Surrogate-model predictions for materials that may not exist (not calculations).

compound & symmetry & method & predicted band-gap energy [eV] \\
\hline
RbGaSi3GeSe10 & I-4 & ML-HSE & 3.0 \\
LaAu2BSn & P4/nmm, tetragonal & ML-HSE & 0.0 \\
HfGeO4 (hafnium germanate) & I4/m, tetragonal & ML-HSE & 6.1 \\
CuK3F8 & C222, orthorhombic & ML-HSE & 2.4 \\